Rough figures, taken from calculations and perturbed at random

Q: What does approximate HSE06 hybrid DFT give for the fluorine–fluorine complex (F_i–F_i) in 4H-silicon carbide in P63mc?
A: The transition level above valence band (0/-2) is 1.99 eV.

Task: estimate the approximate HSE06 hybrid DFT result for C on Si's site next to a vacancy of O in alpha-quartz SiO2 in P3221 (remark: some electrons of C_Si–v_O(-3) may be the host's own; C_Si–v_O(-3) may not be converged).
Answer: transition level above valence band (-2/-3) 8.05 eV